Predictions of a model fitted to DFT (not simulated directly):

When tetragonal As4 Be3 La1 (space group P4/m, #83) is calculated with ML-DFT-r2SCAN, the predicted energy band gap is 0.0 eV.
When rhombohedral Bi2 In1 Na1 S5 (space group R-3m, #166) is calculated with ML-r²SCAN+rVV10, the predicted energy band gap is 1.4 eV.